Calculated results with some random noise added

Ga1 N1, oxygen–beryllium defect pair (O(N)–Be(Ga))
functional: approximate HSE
E_bind (energy released on pairing) for EF = Ev + Eg/2: 0.79 eV

4H-SiC, phosphorus–germanium defect pair (P(Si)–Ge(Si))
functional: approximate HSE
E_bind (energy released on pairing) for neutral pair from neutral constituents: -0.1 eV